Estimates for ideal, clean interfaces

With surrogate r²SCAN+rVV10, we obtain for cubic Li(111) covered by cubic NdB6(111) a work of separation of 1.54 J/m².
Calculations on orthorhombic Ru5Si3(100) covered by cubic NbRh3(100) with surrogate r²SCAN+rVV10 yield a work of separation of 5.05 J/m².
Calculations on orthorhombic GeSe(001) covered by cubic Mg2Ge(111) with surrogate r²SCAN+rVV10 yield a work of separation of 0.51 J/m².
With surrogate r²SCAN+rVV10, we obtain for Cmcm ZrTe5(021) on Pm-3m HoRh(110) a work of separation of 1.78 J/m².
With surrogate r²SCAN+rVV10, we obtain for R3m ZrCl2(0001) on P213 ZrOS(100) a work of separation of 0.29 J/m².
Calculations on tetragonal CdGeAs2(100) covered by orthorhombic InVO4(011) with surrogate r²SCAN+rVV10 yield a work of separation of 1.05 J/m².
With surrogate r²SCAN+rVV10, we obtain for trigonal CaZn2As2(10-11) covered by tetragonal AlInP2(001) [zincblende (100)] a work of separation of 1.08 J/m².
Calculations on monoclinic TiS3(10-1) covered by cubic KI(110) with surrogate r²SCAN+rVV10 yield a work of separation of 0.27 J/m².
Calculations on orthorhombic KAuO2(010) covered by tetragonal Ba2ZnN2(001) with surrogate r²SCAN+rVV10 yield a work of separation of 0.51 J/m².
With surrogate r²SCAN+rVV10, we obtain for cubic ScRh3(100) covered by orthorhombic Ru5Si3(010) a work of separation of 4.35 J/m².
Calculations on tetragonal Hf3Ge2(100) covered by orthorhombic RuB2(001) with surrogate r²SCAN+rVV10 yield a work of separation of 4.12 J/m².
With surrogate r²SCAN+rVV10, we obtain for P63/mmc Cr2AlC(10-10) on Im-3 IrAs3(110) (remark: this method failed a lab check: work of separation) a work of separation of 2.03 J/m².
Calculations on hexagonal NiAs(10-11) covered by cubic Mo3Ge(111) with surrogate r²SCAN+rVV10 yield a work of separation of 4.03 J/m².
Calculations on monoclinic TaON(11-1) covered by hexagonal BeO(11-20) with surrogate r²SCAN+rVV10 yield a work of separation of 0.98 J/m².
With surrogate r²SCAN+rVV10, we obtain for tetragonal Pt2Si(101) covered by cubic TiTc(100) a work of separation of 3.61 J/m².
Calculations on R-3c Ni3C(01-12) on Pm-3m YPt3(111) with surrogate r²SCAN+rVV10 yield a work of separation of 3.65 J/m².